Properties predicted by machine learning for possibly hypothetical materials (not calculations)

ML-HSE06 hybrid DFT gives a (100)-oriented monoclinic RbCrP₂Se₆S surface (C2) (from the bulk band edges) an ionization potential of 6.10 eV. ML-r2SCAN+rVV10 predicts that Ni(111) on TiO2-ended BaTiO3(001) (cubic perovskite structure) (remark: this method failed a lab check) has a work of separation of 1.78 J/m². ML-r2SCAN meta-GGA predicts that a-Sc–Ga–W–O (29.7 at.% Sc, 7.8 at.% Ga, 1.6 at.% W and 60.9 at.% O) (remark: a learned potential made the glass) has a static dielectric constant of 18.7. ML-r2SCAN+rVV10 with HSE06 band edges predicts that the Ba₄As₂O(001)/MgAl₂O₄(110) heterojunction has a valence offset (film less substrate) of 4.05 eV. ML-r2SCAN+rVV10 predicts that a-Al–B–Ca–O (24.6 at.% Al, 11.1 at.% B, 5.3 at.% Ca and 58.9 at.% O) (remark: a learned potential made the glass) has a Young's modulus of 100 GPa. ML-r2SCAN+D3 predicts that amorphous silicon-antimony-sulfur (45 at.% Si, 37 at.% Sb and 18 at.% S) (remark: a learned potential made the glass) has a formation energy of -0.08 eV/atom. ML-r2SCAN meta-GGA predicts that TaY on amorphous HfO2 with 4.5 O/nm² between them (remark: a learned potential made the glass; this method failed a lab check) has an effective work function of 3.34 eV. ML-r2SCAN meta-GGA gives monoclinic Na₂YOsO₆ (P2₁/c) an estimated band gap of 0.00 eV. ML-r2SCAN+rVV10 with HSE06 band edges predicts that the MgWO₄(110)/MgI₂(0001) heterojunction has a valence offset (film less substrate) of -2.18 eV. ML-r2SCAN with HSE06 band edges gives Sc incorporated on the Al sublattice (Sc_Al) in cubic RaBaAlNbO₆ (F-43m) (in the growth that favours it most) (remark: further charges may be stable) a formation energy with Fermi level in mid gap of 0.10 eV. ML-r2SCAN meta-GGA predicts that monoclinic Ba₄GaSb (C2/c) has a plasma frequency of 1.15 eV. ML-r2SCAN meta-GGA predicts that trigonal BaPdV₂O₈ (P-3m1) has a hole mass of 2.62 m_e. ML-r2SCAN+rVV10 predicts that tetragonal Cs₂Na₆Sr₃CaI₁₆ (I4₁/amd) (remark: without LO-TO splitting) has a highest zone-center phonon frequency of 186 cm⁻¹. ML-r2SCAN and r2SCAN+rVV10 predicts that tetragonal K₂ScCuP₂ (P-4m2) has an electronic permittivity of 6.58. ML-r2SCAN meta-GGA predicts that tetragonal Gd₂MoO₅ (P4/m) has a formation energy of -3.14 eV per atom. ML-r2SCAN and r2SCAN+rVV10 gives monoclinic KZnInCl₄ (P2₁/m) a static dielectric constant of 13.6. ML-r2SCAN+U gives rhombohedral CoMnCr₂O₆ (R3) a bulk modulus of 223 GPa. ML-DD-r2SCANH with spin-orbit coupling predicts that orthorhombic Cu(P₂)(AsF₆) (P2₁2₁2₁) has an estimated band gap of 5.52 eV. ML-r2SCAN+rVV10 predicts that P63/mmc TiSe(10-10) on C2/c SrGeO3(11-1) (remark: this method failed a lab check) has a work of separation of 0.82 J/m². ML-r2SCAN+rVV10 gives the anti-CdI2-type Ta₂C(0001)–Al(111) interface (remark: this method failed a lab check) a work of separation of 4.10 J/m². ML-r2SCAN meta-GGA gives the (103) surface of Zr2Au3 (I4/mmm) a work function of 3.98 eV. ML-r2SCAN+rVV10 with HSE06 band edges gives monolayer Bi2Te3 on PdTe2 (remark: this method failed a lab check) an electron barrier of -0.37 eV. ML-r2SCAN meta-GGA gives rhombohedral LiHoS₂ (R-3m) (remark: 4f levels left out) an estimated band gap of 2.39 eV. ML-r2SCAN+rVV10 with HSE06 band edges gives Pm-3m Mg3NF3(100) on P31c Si3N4(10-10) a valence offset (film less substrate) of -0.41 eV.